Estimated by a model fitted to DFT

1. Tl(0001) on Pt-ended PtCoO2(0001) (delafossite structure): ML-predicted r²SCAN+rVV10 (remark: this method has passed no lab check, and failed one on pairs that react) interface separation energy 3.24 J/m2
2. hexagonal La(0001) on cubic HfRu(100): ML-predicted r²SCAN+rVV10 work of separation per unit area 4.25 J/m2
3. orthorhombic AgCuS(001) on tetragonal TeO2(110): ML-predicted r²SCAN+rVV10 work of separation per unit area 0.83 J/m2
4. orthorhombic IrGe(001) on rhombohedral B6O(01-12): ML-predicted r²SCAN+rVV10 (remark: this method failed a lab check: work of separation) work of separation per unit area 3.03 J/m2
5. Pbcn Mo2C(010) on Fm-3m ScSe(100): ML-predicted r²SCAN+rVV10 work of separation per unit area 2.31 J/m2
6. cubic TiIr3(100) on cubic Al(100): ML-predicted r²SCAN+rVV10 work of separation per unit area 6.61 J/m2
7. cubic PrPt2(110) on cubic MgCu2(110): ML-predicted r²SCAN+rVV10 work of separation per unit area 3.11 J/m2
8. orthorhombic Pd2B(010) on orthorhombic KO(110): ML-predicted r²SCAN+rVV10 (remark: this method failed a lab check: work of separation) work of separation per unit area 1.21 J/m2
9. hexagonal Ru(10-10) on cubic V3Si(110): ML-predicted r²SCAN+rVV10 work of separation per unit area 5.73 J/m2
10. trigonal TiTe2(0001) on cubic Rh(111): ML-predicted r²SCAN+rVV10 work of separation per unit area 1.71 J/m2
11. hexagonal WC(11-20) on orthorhombic RuP2(010): ML-predicted r²SCAN+rVV10 (remark: this method failed a lab check: work of separation) work of separation per unit area 4.19 J/m2
12. P63/mmc MoTe2(0001) on F-43m BAs(110): ML-predicted r²SCAN+rVV10 work of separation per unit area 0.3 J/m2
13. Pnma SrNbO3(010) on Fm-3m Ir2P(110): ML-predicted r²SCAN+rVV10 work of separation per unit area 2.45 J/m2
14. hexagonal Mg(0001) on rhombohedral Bi2Se3(0001): ML-predicted r²SCAN+rVV10 (remark: this method failed a lab check: work of separation) work of separation per unit area 0.63 J/m2
15. hexagonal Ti2AlC(0001) on orthorhombic ZrSi(111): ML-predicted r²SCAN+rVV10 work of separation per unit area 3.74 J/m2
16. P4/nmm CuMnAs(100) on Fm-3m Pd(100): ML-predicted r²SCAN+rVV10 work of separation per unit area 3.63 J/m2